Machine-learning estimates, not calculations

With ML-estimated HSE06, we obtain for a Cr interstitial paired with a H_i interstitial in zinc-blende SiGe (an ordered alloy) a binding energy at E_F = mid-gap of 1.11 eV.
Calculations on a complex of lanthanum replacing an aluminum atom and interstitial iron in wurtzite AlN with ML-HSE06 yield a E_B (neutral) of 0.33 eV.
With estimated HSE06, we obtain for migration of interstitial Ti in Y2O3 (Ia-3) (bixbyite, charge 0) a diffusion barrier of 1.52 eV.
Calculations on the Sc_Ge-Zr_Ge complex in rutile GeO2 with ML-HSE06 yield an association energy for Sc_Ge(0) + Zr_Ge(0) → Sc_Ge–Zr_Ge(0) of 0.19 eV.
With ML-HSE06, we obtain for Sn at a Ge site next to an extra, interstitial Cu atom in Ge-I a binding energy of the complex formed via Sn_Ge(0) + Cu_i(+1) → Sn_Ge–Cu_i(+1) of 0 eV.
Calculations on an interstitial Na atom directly beside Ba substituting for B in bulk hexagonal BN with ML-HSE06 yield a complex binding energy for total charge +2 of 0.35 eV.
Calculations on a complex of chlorine substituting for oxygen and phosphorus in place of one silicon atom in Si2N2O (Cmc21) with surrogate HSE06 yield a binding energy (positive if they attract) (Cl_O(-1) + P_Si(-1) → Cl_O–P_Si(-2)) of 1.12 eV.
Calculations on the Si_Ga-Cr_i complex in β-Ga2O3 (C2/m) with estimated HSE06 yield a pair binding energy for a Fermi level at the host's own trapped hole's level of -1.03 eV.
With ML-HSE, we obtain for Li in an interstitial position next to vanadium in an interstitial position in Si (remark: shallow levels aren't counted) a transition level ε(2+/+) measured from the VBM of 0.53 eV.
With ML-predicted r2SCAN, we obtain for diffusing Ru interstitials [+2] in LiTaO3 (rhombohedral) a diffusion barrier of 2.61 eV.
With estimated HSE06, we obtain for the Te_O substitutional defect in the first coordination shell of As occupying one Ce site in ceria (CeO2) an association energy for As_Ce(+1) + Te_O(0) → As_Ce–Te_O(+1) of 1.71 eV.
Calculations on the Na_Zr-Si_O complex in monoclinic ZrO2 with ML-estimated HSE06 yield a binding energy of the complex formed via Na_Zr(-1) + Si_O(+6) → Na_Zr–Si_O(+5) of 3.93 eV.
With surrogate r2SCAN, we obtain for B(Ga) diffusing via V(Ga) [+1] in zinc-blende GaSb an activation energy for migration of 1.91 eV.
Calculations on the Ni_Ga-Cu_i pair in CuAu-I ordered InGaAs2 (P-4m2) (an ordered alloy) with surrogate HSE06 yield a binding energy in the neutral charge state of 1.07 eV.
With ML-estimated HSE06, we obtain for As on O's site next to C on O's site in theta-Al2O3 (remark: shallow levels aren't counted) a (0/-1) level measured from the valence band maximum of 3.7 eV.
With surrogate HSE06, we obtain for substitutional Fe on the Hf sublattice next to P on the O site in hafnon, HfSiO4 (remark: shallow levels aren't counted) a E_C − ε(+4/+3) of 5.59 eV.
With surrogate HSE06, we obtain for the Y_Hf–V_Hf complex in charge state -5 in HfO2 (polar orthorhombic) a rate-limiting migration barrier of 2.81 eV.
Calculations on a nearest-neighbor pair of substitutional carbon on the nitrogen sublattice and a beryllium atom occupying a silicon site in β-Si3N4 with estimated HSE06 (remark: shallow levels aren't counted) yield a transition level above valence band (+2/+1) of 0.73 eV.
Calculations on the Se_C substitutional defect with the N interstitial as its nearest neighbour in 4H-SiC (P63mc) with ML-HSE06 (remark: shallow levels aren't counted) yield a (+1/-1) level measured from the valence band maximum of 2.88 eV.
Calculations on interstitial H immediately neighbouring Cu at an interstitial site in rutile TiO2 with surrogate HSE06 (remark: shallow levels aren't counted) yield a transition level above valence band (+3/+2) of 1.59 eV.
With surrogate HSE06, we obtain for the Ga_O-Co_i complex in cubic Sc2O3 (Ia-3) (remark: shallow levels aren't counted) a ε(+1/0) above the valence band maximum of 3.29 eV.
Calculations on Sc substituting for Hf next to the Si_Zr substitutional defect in HfZrO4 (Pc) (an ordered alloy) with estimated HSE06 yield a binding energy of the -2 complex of 0.06 eV.
Calculations on a nearest-neighbor pair of O in place of one Se atom and substitutional Ag on the W sublattice in 2H-WSe2 with ML-predicted HSE06 yield a binding energy (positive if they attract) (Ag_W(-2) + O_Se(0) → Ag_W–O_Se(-2)) of 0.56 eV.
With ML-predicted r2SCAN, we obtain for interstitially diffusing Mn with charge +2 in C (diamond-cubic) a migration energy of 2.08 eV.
With ML-estimated HSE06, we obtain for a nearest-neighbor pair of interstitial Li and a Zr_La substitution in A-La2O3 (remark: shallow levels aren't counted) a charge transition level (+2/0) below the conduction band minimum of 0.63 eV.
Calculations on the N interstitial in Nb (bcc) with ML-estimated r2SCAN yield a migration barrier of 1.13 eV.
Calculations on a single Re atom replacing Ga paired with Na at a site normally held by Ga at nearest-neighbour distance in wurtzite GaN with surrogate HSE06 yield a neutral complex dissociation energy of 4.6 eV.
Calculations on the N_i defect paired with one B atom in place of a host Ti atom at nearest-neighbour distance in tetragonal SrTiO3 (I4/mcm) with ML-estimated HSE06 (remark: shallow levels aren't counted) yield a transition level above valence band (0/-1) of 2.08 eV.
With estimated HSE06, we obtain for interstitial Ge carrying total charge +4 in zinc-blende ZnS a migration barrier of 1.88 eV.
Calculations on substitutional Al on the Cu sublattice next to a Co atom at an interstitial site in cuprite Cu2O with ML-estimated HSE06 (remark: shallow levels aren't counted) yield a thermodynamic +2/+1 level above the valence band of 0.52 eV.
With surrogate r2SCAN, we obtain for C_Te bound to a nearest-neighbour Te vacancy with charge 0 in CdTe (F-43m) (zinc-blende) an activation energy for migration of 1.65 eV.
Calculations on the Ga_i defect directly beside the P_As substitutional defect in zinc-blende GaAs (F-43m) with ML-HSE06 yield a binding energy with pair and constituents neutral of 0.29 eV.